Machine-learning estimates, not calculations

| crystal | theory | remark | work of separation (WoS) [J/m²] |
|---|---|---|---|
| rock-salt InTe(111) on hexagonal Ru(0001) | surrogate r²SCAN+rVV10 | - | 2.08 |
| Pm-3m NiAl(111) on I4/mmm Y2BiO2(101) | surrogate r²SCAN+rVV10 | - | 2 |
| tetragonal InGaAs₂(100) [zincblende (110)] on cubic C(110) | surrogate r²SCAN+rVV10 | - | 2.1 |
| orthorhombic Cu₃Sn(001) on anti-PbCl2-type Cs₂S(001) | surrogate r²SCAN+rVV10 | this method failed a lab check: work of separation | 0.69 |